Machine-learning estimates, not calculations

Q: What does ML-r²SCAN+rVV10 give for monoclinic As2S3(010) grown on orthorhombic Sr3GeO(100)?
A: The W_sep is 1.27 J/m2.

Task: estimate the ML-r²SCAN+rVV10 result for P-6m2 LiPd(10-10) on P41212 SiO2(100) (remark: this method failed a lab check: work of separation).
Answer: W_sep 2.81 J/m2

Task: estimate the ML-r²SCAN+rVV10 result for hexagonal TaB2(0001) grown on tetragonal InGaAs2(100) [zincblende (110)] (remark: this method failed a lab check: work of separation).
Answer: W_sep 2.78 J/m2

Task: estimate the ML-r²SCAN+rVV10 result for orthorhombic ZrGeTe4(010) grown on tetragonal TmOI(001).
Answer: W_sep 0.2 J/m2

Task: estimate the ML-r²SCAN+rVV10 result for a film of Cu(111) on rock salt-type NbN(110) (remark: this method has passed no lab check, and failed one on pairs that react).
Answer: W_sep 2.95 J/m2

Q: What does ML-r²SCAN+rVV10 give for Fm-3m Au(111) on P-3m1 AgScSe2(10-10) (remark: this method failed a lab check: work of separation)?
A: The W_sep is 1.1 J/m2.

Task: estimate the ML-r²SCAN+rVV10 result for Pm-3m Ti3AlN(100) on P4/nmm AgLaOS(102) (remark: this method failed a lab check: work of separation).
Answer: W_sep 2.06 J/m2

Q: What does ML-r²SCAN+rVV10 give for Pm-3m TbMg(100) on P-3m1 CaCd2P2(0001) (remark: this method failed a lab check: work of separation)?
A: The W_sep is 2.06 J/m2.

Task: estimate the ML-r²SCAN+rVV10 result for hexagonal BN(0001) grown on hexagonal SrCuAs(10-10).
Answer: W_sep 0.41 J/m2

Q: What does ML-r²SCAN+rVV10 give for body-centered cubic Mo(110) grown on cubic ScB12(110)?
A: The W_sep is 4.67 J/m2.

Task: estimate the ML-r²SCAN+rVV10 result for Pmmn CuTe(001) on Pnma SrH2(100) (remark: this method failed a lab check: work of separation).
Answer: W_sep 0.34 J/m2

Task: estimate the ML-r²SCAN+rVV10 result for a film of Be(0001) on CrB-type VB(111) (remark: this method has passed no lab check, and failed one on pairs that react).
Answer: W_sep 4.33 J/m2